Surrogate-model predictions

compound & system & method & kinetic barrier to long-range diffusion [eV] \\
\hline
β-Si3N4 & Ga on interstitial sites with charge -1 & estimated r2SCAN & 0.21 \\